P63/m Nb3Te4(10-10) on Fm-3m Rb2S(111) by ML-r2SCAN+rVV10 → shortest distance across 2.45 Å
cubic Ge(100) covered by ε-ZnO<sub>2</sub>H<sub>2</sub>(010) by ML-r2SCAN+rVV10 → shortest distance across 1.87 Å
monoclinic HgCdO<sub>2</sub>(100) covered by tetragonal Sn(110) by ML-r2SCAN+rVV10 → shortest distance across 2.09 Å
rhombohedral Bi<sub>2</sub>Se<sub>3</sub>(0001) covered by fcc Au(111) by ML-r2SCAN+rVV10 → shortest distance across 2.76 Å
Pm-3m KMgF3(100) on R-3m AgScO2(01-12) by ML-r2SCAN+rVV10 → shortest distance across 2.05 Å
rhombohedral GeSb<sub>2</sub>Te<sub>4</sub>(0001) covered by antiperovskite Ti<sub>3</sub>InN(100) by ML-r2SCAN+rVV10 → shortest distance across 2.73 Å
P6422 TaSi2(0001) on Fd-3m ZnAl2O4(100), fit 4 by ML-r2SCAN+rVV10 → shortest distance across 1.74 Å
cubic Na<sub>2</sub>Se(111) covered by rhombohedral Sb(0001), coincidence cell 2 by ML-r2SCAN+rVV10 → shortest distance across 3.23 Å
fcc Au(100) covered by bcc Cr(110) by ML-r2SCAN+rVV10 → shortest distance across 2.62 Å
Im-3m Mo(100) on P-3m1 BaMg2Sb2(0001) by ML-r2SCAN+rVV10 → shortest distance across 2.76 Å
tetragonal HfO<sub>2</sub>(100) covered by hexagonal WSe<sub>2</sub>(0001) by ML-r2SCAN+rVV10 → shortest distance across 3.04 Å
cubic LuS(100) covered by orthorhombic Zr<sub>3</sub>AlN(010) by ML-r2SCAN+rVV10 → shortest distance across 2.66 Å
hexagonal Li<sub>3</sub>P(0001) covered by cubic TaIr<sub>3</sub>(100) by ML-r2SCAN+rVV10 → shortest distance across 2.40 Å
I-42d CuInS2(110) on Im-3m Nb(110) by ML-r2SCAN+rVV10 → shortest distance across 2.43 Å
fluorite-type HgF<sub>2</sub>(100) covered by MAX-phase Ti<sub>2</sub>GaN(0001) by ML-r2SCAN+rVV10 → shortest distance across 1.96 Å
cubic InAs(110) covered by trigonal CaMg<sub>2</sub>Bi<sub>2</sub>(0001) by ML-r2SCAN+rVV10 → shortest distance across 2.58 Å